# Learned estimates of DFT results for real and hypothetical materials

1. 4H-SiC channel with a B0.8Dy0.2O2.06N0.23 dielectric: ML-r²SCAN with hybrid band edges (remark: a learned potential made the glass; this method failed a lab check; 4f levels left out) electron injection barrier 2.08 eV
2. GaN channel with an Al0.9La0.1O0.91N0.39 dielectric: ML-r²SCAN with hybrid band edges (remark: a learned potential made the glass; this method failed a lab check) electron injection barrier 1.95 eV